Machine-learning estimates, not calculations

At the ML-HSE06 level, titanium on the hafnium site beside substitutional phosphorus on the oxygen sublattice in monoclinic HfO2 shows a Fermi-level-dependent binding energy at the conduction band's bottom of -0.19 eV.

At the surrogate HSE06 level, an extra C atom between lattice sites next to a single Mn interstitial in rhombohedral LaAlO3 (remark: shallow levels aren't counted) shows a E(-2/-3) − E_VBM of 5.27 eV.

At the ML-estimated HSE06 level, the Ba_Ga-Li_Ga complex in β-Ga2O3 (remark: shallow levels aren't counted) shows a transition level above valence band (-1/-3) of 2.57 eV.

At the ML-predicted HSE06 level, Ca on Al's site next to interstitial Li in wurtzite AlN (remark: shallow levels aren't counted) shows a transition level above valence band (+1/0) of 0.63 eV.

According to ML-HSE06, Ba on Zr's site next to N on O's site in monoclinic ZrO2 (P21/c) (remark: shallow levels aren't counted) has a (+3/+2) level measured from the valence band maximum of 1.51 eV.

According to ML-predicted HSE06, Ge on Zr's site next to S on O's site in Hf0.5Zr0.5O2 in hafnia's polar orthorhombic form, with Hf and Zr in alternate (001) planes (remark: shallow levels aren't counted) has a location of ε(+4/+2) above the valence band edge of 1.8 eV.

At the surrogate HSE06 level, the Ag_Si-V_Si pair in diamond cubic Si (Fd-3m) shows a binding energy of the complex formed via Ag_Si(-1) + v_Si(-1) → Ag_Si–v_Si(-2) of 3.02 eV.

According to ML-estimated HSE06, the first-neighbour pair formed by the Ge_W substitutional defect and the Ca-on-W substitution in 2H-WSe2 (P63/mmc) has a binding energy (positive if they attract) (Ca_W(-1) + Ge_W(-1) → Ca_W–Ge_W(-2)) of 0.33 eV.

According to ML-estimated HSE06, the Y_Si-Li_i complex in zircon-type ZrSiO4 has a binding energy at E_F = mid-gap of 0.65 eV.

At the surrogate HSE06 level, Nb on the In sublattice and one Be atom in place of a host In atom side by side in bixbyite In2O3 shows an energy lowering upon pairing, Be_In(0) + Nb_In(+2) → Be_In–Nb_In(+2) of 0.37 eV.

At the estimated r2SCAN level, Mg on Nb moving with a neighbouring V_Nb in Nb (Im-3m) (bcc) shows a migration barrier of 0.88 eV.

At the ML-HSE06 level, the nearest-neighbour pair of a single Ti atom replacing Zn and a vacancy left by a missing Zn atom in zinc-blende ZnSe (remark: shallow levels aren't counted) shows a ε(+2/+1) above the valence band maximum of 0.01 eV.

According to ML-HSE06, a Li_i interstitial next to interstitial N in β-Si3N4 has a charge-neutral pair binding energy of 4.41 eV.

According to ML-estimated r2SCAN, W on interstitial sites, q = +3 in SiC (P63mc) (4H) has a diffusion barrier of 2.19 eV.

At the estimated HSE06 level, substitutional As on the O sublattice paired with a Si atom occupying an Y site in cubic Y2O3 (Ia-3) (remark: shallow levels aren't counted) shows a (+6/+4) level measured from the valence band maximum of 0.8 eV.

At the ML-predicted HSE06 level, one N atom in place of a host O atom immediately neighbouring C substituting for O in MgO (Fm-3m) (remark: shallow levels aren't counted) shows a transition level for +5/+3 relative to the VBM of 1.01 eV.

According to ML-predicted r2SCAN, mobile interstitial Zr in the +2 charge state in zinc-blende CdTe has a rate-limiting migration barrier of 1.14 eV.

At the ML-HSE06 level, Nb on In's site next to S on P's site in zinc-blende InP shows a binding energy when E_F lies at mid-gap of -0.1 eV.

At the ML-estimated HSE06 level, a single Zn atom replacing Ce in the first coordination shell of Lu at a site normally held by Ce in fluorite CeO2 (remark: shallow levels aren't counted) shows an energy of the 0/-1 transition below the conduction band bottom of 2.54 eV.

At the ML-HSE06 level, the Zn_La-H_i pair in hexagonal La2O3 (remark: shallow levels aren't counted) shows a ε(0/-2) referenced to the valence band edge of 3.59 eV.

According to ML-predicted HSE06, Si substituting for Zn with C on the O sublattice as its nearest neighbour in wurtzite ZnO has a binding energy when E_F lies at mid-gap of 0.95 eV.

According to ML-HSE06, barium at an aluminum site paired with substitutional nickel on the aluminum sublattice in zinc-blende AlAs (F-43m) has a binding energy of the pair in charge state +1 of 0.41 eV.

According to ML-estimated HSE06, a complex of a F_O substitution and a K_i interstitial in α-Al2O3 (R-3c) (remark: shallow levels aren't counted) has a (+2/0) level measured from the valence band maximum of 6.64 eV.

At the ML-r2SCAN level, Sn_N + V_N complex in TaN (WC-type) shows a rate-limiting migration barrier of 4.77 eV.

At the surrogate HSE06 level, the Hf_Si-Re_Si complex in quartz (SiO2) (P3221) shows a binding energy when E_F lies at mid-gap of 0.26 eV.

According to estimated HSE06, the Cl_N substitutional defect and the C_N substitutional defect on neighbouring sites in h-BN (remark: shallow levels aren't counted) has a ε(0/-1) − E_V of 4.76 eV.

According to surrogate r2SCAN, interstitial Zn, q = +2 in C (Fd-3m) (diamond-cubic) has a migration barrier of 1.24 eV.

At the ML-HSE06 level, Mg on Ge's site next to interstitial H in alpha-quartz GeO2 shows a binding energy (positive if they attract) (Mg_Ge(-2) + H_i(+1) → Mg_Ge–H_i(-1)) of 2.45 eV.

According to surrogate r2SCAN, the I_O–V_O complex in charge state +3 in SrTiO3 (tetragonal) has a diffusion barrier of 1.26 eV.

At the estimated HSE06 level, Bi on Ge's site next to interstitial C in diamond-cubic Ge (Fd-3m) shows a stabilization energy of the pair in Bi_Ge(+1) + C_i(0) → Bi_Ge–C_i(+1) of 0.36 eV.

At the ML-predicted HSE06 level, As on Ge's site next to S on Ge's site in zinc-blende SiGe (F-43m) (an ordered alloy) shows a complex binding energy for total charge 0 of 0.42 eV.

At the ML-estimated HSE06 level, interstitial N atoms with charge -3 in ZnTe (F-43m) (zinc-blende) shows a migration barrier of 1.42 eV.